A fitted model's guesses.

Formula & Method & Mass density (ρ) [g cm⁻³] \\
\hline
Ga$_{0.83}$Y$_{0.09}$Ti$_{0.08}$O$_{x}$ glass & an ML model of a learned potential & 4.4 \\
Ge$_{0.5}$Te$_{0.44}$Se$_{0.06}$ glass & an ML model of a learned potential & 5.3 \\
amorphous Si71Mg22La7 oxynitride with 21% N & an ML model of a learned potential & 2.9 \\
amorphous As92Y8 oxynitride with 35% N & an ML model of a learned potential & 4.2 \\
amorphous Sb39Al28Ta23Y10 oxide & an ML model of a learned potential & 5.0 \\
S$_{0.41}$Se$_{0.25}$Si$_{0.16}$Sb$_{0.12}$Ge$_{0.06}$ glass & an ML model of a learned potential & 3.0 \\
Si$_{0.76}$La$_{0.13}$Mg$_{0.11}$O$_{x}$ glass & an ML model of a learned potential & 2.8 \\
amorphous Ga22Se55Te23 & an ML model of a learned potential & 4.8 \\